Estimated by a model fitted to DFT

Q: What does ML-predicted r2SCAN+rVV10 give for Mo<sub>2</sub>C (101) [Pbcn]/TbVO<sub>4</sub> (100) [I4<sub>1</sub>/amd] (remark: this method failed a lab check: work of separation)?
A: The work of separation is 1.8 J/m^2.

Task: estimate the ML-predicted r2SCAN+rVV10 result for CaMg<sub>2</sub>Sb<sub>2</sub> (0001) [P-3m1]/Th<sub>3</sub>N<sub>4</sub> (0001) [R-3m].
Answer: work of separation 1.2 J/m^2

Task: estimate the ML-predicted r2SCAN+rVV10 result for In(101) on MoSi2(101) (molybdenum disilicide structure) (remark: this method has passed no lab check, and failed one on pairs that react).
Answer: work of separation 1.7 J/m^2

Q: What does ML-predicted r2SCAN+rVV10 give for Pnma SrIn2O4(001) on P42/mnm Bi2MgO6(110)?
A: The work of separation is 1.6 J/m^2.

Task: estimate the ML-predicted r2SCAN+rVV10 result for Ir(111) on TaSi2(10−11) (C40 structure) (remark: this method has passed no lab check, and failed one on pairs that react).
Answer: work of separation 4.6 J/m^2

Task: estimate the ML-predicted r2SCAN+rVV10 result for C2/m Ni3Sn4(100) on R-3m KTbS2(0001) (remark: this method failed a lab check: work of separation).
Answer: work of separation 0.4 J/m^2

Task: estimate the ML-predicted r2SCAN+rVV10 result for ScGe (010) [Cmcm]/Li (110) [Im-3m].
Answer: work of separation 1.2 J/m^2

Q: What does ML-predicted r2SCAN+rVV10 give for ScGe (010) [Cmcm]/HfGe<sub>2</sub> (001) [Cmcm]?
A: The work of separation is 2 J/m^2.

Task: estimate the ML-predicted r2SCAN+rVV10 result for P63/mmc Tc(10-11) on I4/mmm Bi2O2Te(103) (remark: this method failed a lab check: work of separation).
Answer: work of separation 2.4 J/m^2

Q: What does ML-predicted r2SCAN+rVV10 give for Cs (110) [Im-3m]/GeO<sub>2</sub> (100) [P4<sub>2</sub>/mnm] (remark: this method failed a lab check: work of separation)?
A: The work of separation is 1.1 J/m^2.

Task: estimate the ML-predicted r2SCAN+rVV10 result for Ho (10-10) [P6<sub>3</sub>/mmc]/Ta<sub>2</sub>N (11-2-1) [P-31m].
Answer: work of separation 3.4 J/m^2

Q: What does ML-predicted r2SCAN+rVV10 give for CuScO<sub>2</sub> (10-10) [P6<sub>3</sub>/mmc]/SrSe (100) [Fm-3m]?
A: The work of separation is 0.5 J/m^2.

Q: What does ML-predicted r2SCAN+rVV10 give for Ni<sub>2</sub>Si (001) [Pnma]/TlAlF<sub>4</sub> (001) [P4/mmm] (remark: this method failed a lab check: work of separation)?
A: The work of separation is 0.6 J/m^2.

Q: What does ML-predicted r2SCAN+rVV10 give for CoGe (001) [C2/m]/Mg (10-10) [P6<sub>3</sub>/mmc]?
A: The work of separation is 2.5 J/m^2.

Q: What does ML-predicted r2SCAN+rVV10 give for Ni<sub>3</sub>B (010) [Pnma]/RbAlF<sub>4</sub> (100) [P4/mbm] (remark: this method failed a lab check: work of separation)?
A: The work of separation is 0.6 J/m^2.

Q: What does ML-predicted r2SCAN+rVV10 give for Pm-3m CoGa(110) on F-43m ZnTe(110) (remark: this method failed a lab check: work of separation)?
A: The work of separation is 1 J/m^2.